{"formula": "Cd2 Se1 Te1 (112) surface", "sg": "No. 115", "xc": "ML-r²SCAN+rVV10", "VBM depth below vacuum [eV]": 5.72}
{"formula": "ZnxCd1−xTe (x = 0.3125)/CdxMg1−xTe (x = 0.125) heterojunction, (001) orientation, at the in-plane lattice constant of MgSe0.3125Te0.6875", "xc": "ML-HSE06 + SOC", "remark": "this method failed a lab check", "valence band offset (Zn0.3125Cd0.6875Te relative to Cd0.125Mg0.875Te) [eV]": 0.63}